Q: What does ML-r2SCAN with HSE06's shift give for amorphous germanium-silicon-selenium (27 at.% Ge, 4 at.% Si and 69 at.% Se) (remark: a learned potential made the glass; this method failed a lab check)?
A: The predicted Tauc gap is 1.65 eV.

Task: estimate the ML-r2SCAN with HSE06's shift result for amorphous (Ge₀.₆₆Ti₀.₃₄)O₂ (remark: a learned potential made the glass; this method failed a lab check).
Answer: predicted Tauc gap 4.70 eV

Task: estimate the ML-r2SCAN with HSE06's shift result for amorphous Zn42W26Ga16Ge16 oxide (remark: a learned potential made the glass; this method failed a lab check).
Answer: predicted Tauc gap 4.13 eV

Task: estimate the ML-r2SCAN with HSE06's shift result for amorphous Hf-Mg-Ta-O (cation ratio Hf:Mg:Ta = 73:14:13) (remark: a learned potential made the glass; this method failed a lab check).
Answer: predicted Tauc gap 5.14 eV

Task: estimate the ML-r2SCAN with HSE06's shift result for amorphous Ti-B-Zr-O (cation ratio Ti:B:Zr = 65:18:17) (remark: a learned potential made the glass; this method failed a lab check).
Answer: predicted Tauc gap 4.11 eV

Task: estimate the ML-r2SCAN with HSE06's shift result for amorphous Al36P35Si29 oxide (remark: a learned potential made the glass; this method failed a lab check).
Answer: predicted Tauc gap 7.16 eV

Task: estimate the ML-r2SCAN with HSE06's shift result for amorphous K-Ge-P-O (cation ratio K:Ge:P = 51:31:18) (remark: a learned potential made the glass; this method failed a lab check).
Answer: predicted Tauc gap 4.78 eV

Task: estimate the ML-r2SCAN with HSE06's shift result for amorphous germanium-antimony-tellurium (18 at.% Ge, 16 at.% Sb and 66 at.% Te) (remark: a learned potential made the glass; this method failed a lab check).
Answer: predicted Tauc gap 0.54 eV

Task: estimate the ML-r2SCAN with HSE06's shift result for amorphous Al65Mg35 oxide (remark: a learned potential made the glass; this method failed a lab check).
Answer: predicted Tauc gap 5.03 eV

Q: What does ML-r2SCAN with HSE06's shift give for amorphous tungsten-germanium-selenium (29 at.% W, 30 at.% Ge and 41 at.% Se) (remark: a learned potential made the glass; this method failed a lab check)?
A: The predicted Tauc gap is 1.66 eV.

Task: estimate the ML-r2SCAN with HSE06's shift result for amorphous Te-Nb-Ti-O (cation ratio Te:Nb:Ti = 65:18:17) (remark: a learned potential made the glass; this method failed a lab check).
Answer: predicted Tauc gap 3.57 eV

Q: What does ML-r2SCAN with HSE06's shift give for amorphous gallium-tellurium-selenium (50 at.% Ga, 32 at.% Te and 18 at.% Se) (remark: a learned potential made the glass; this method failed a lab check)?
A: The predicted Tauc gap is 1.19 eV.

Q: What does ML-r2SCAN with HSE06's shift give for amorphous gallium-germanium-tellurium-sulfur (29 at.% Ga, 12 at.% Ge, 27 at.% Te and 32 at.% S) (remark: a learned potential made the glass; this method failed a lab check)?
A: The predicted Tauc gap is 1.14 eV.

Q: What does ML-r2SCAN with HSE06's shift give for amorphous Hf₂₈.₆La₁₁.₇O₂₉.₉N₂₉.₉ (remark: a learned potential made the glass; this method failed a lab check)?
A: The predicted Tauc gap is 3.17 eV.

Task: estimate the ML-r2SCAN with HSE06's shift result for amorphous Al71Hf23Nb6 oxide (remark: a learned potential made the glass; this method failed a lab check).
Answer: predicted Tauc gap 4.61 eV

Task: estimate the ML-r2SCAN with HSE06's shift result for amorphous Zr₂₅.₈Nb₁₀.₅O₃₅N₂₈.₆ (remark: a learned potential made the glass; this method failed a lab check).
Answer: predicted Tauc gap 2.98 eV